Machine-learning estimates, not calculations

TiTe2(0001)/BaPdS2(010) interface by ML-estimated r²SCAN+rVV10 (remark: this method failed a lab check: work of separation) → work of separation 0.4 J/m²
Sr2NBr(10-14)/SiGe(110) interface by ML-estimated r²SCAN+rVV10 → work of separation 1 J/m²
Pnma ZrPtGe(001) on I4/mcm CsN3(110) by ML-estimated r²SCAN+rVV10 (remark: this method failed a lab check: work of separation) → work of separation 0.4 J/m²
Zr9S2(001)/rock-salt NbN(100) interface by ML-estimated r²SCAN+rVV10 → work of separation 3.5 J/m²
Fm-3m LiBr(100) on P-3m1 Sm2O2S(01-11) by ML-estimated r²SCAN+rVV10 → work of separation 0.6 J/m²
YPO4(110)/Mg2SiO4(100) interface by ML-estimated r²SCAN+rVV10 → work of separation 0.9 J/m²
Y(0001) on Mo-ended MoB2(0001) (rhombohedral MoB2 structure) by ML-estimated r²SCAN+rVV10 (remark: this method has passed no lab check, and failed one on pairs that react) → work of separation 3.3 J/m²
NiSb2(010)/rhombohedral LaAlO3(10-14) interface by ML-estimated r²SCAN+rVV10 (remark: this method failed a lab check: work of separation) → work of separation 0.9 J/m²
P63/mmc Tm(10-10) on Pnma SrNbO3(010) by ML-estimated r²SCAN+rVV10 → work of separation 2.9 J/m²
TiAl-terminated Ti3AlC(111) (antiperovskite structure) with a Co(0001) overlayer by ML-estimated r²SCAN+rVV10 (remark: this method has passed no lab check, and failed one on pairs that react) → work of separation 4.7 J/m²
Au(100)/Sr(0001) interface by ML-estimated r²SCAN+rVV10 → work of separation 2.5 J/m²
Fm-3m K2Se(111) on F-43m AgI(100) by ML-estimated r²SCAN+rVV10 → work of separation 0.5 J/m²